Properties predicted by machine learning for possibly hypothetical materials:

compound; space group; method; position of the lowest plasmon resonance [eV]
Y2Ni9In; Cmmm; ML-r²SCAN+rVV10; 11.4